Approximate values from a learned model for possibly hypothetical materials (not calculations):

When triclinic BaHg2MgO4 [P-1] is calculated with ML-evGW0, the estimated band gap is 4.25 eV. We ran ML-r2SCAN+rVV10 on cubic potassium hexachloroplatinate (111) covered by cubic LiTl(111) (remark: this method failed a lab check) and found that its ideal work of separation (W_sep) is 1.07 J m-2. We ran ML-DFT-r2SCAN on hexagonal Cu3Ge2Sr [P6/mmm] and found that its shear modulus G is 37.1 GPa. We ran ML-r2SCAN+rVV10 on Fe(110) on MoSi2(110) (molybdenum disilicide structure) (remark: this method failed a lab check) and found that its separation work is 4.47 J m-2.